{"formula": "Hg2NdO8Y3", "sg": "No. 72", "xc": "ML-DFT (r2SCAN)", "formation energy [eV per atom]": -2.76}
{"formula": "Sn3MoIrSe3O16", "sg": "P1", "xc": "ML-PBEsol+U", "electronic permittivity": 5.02}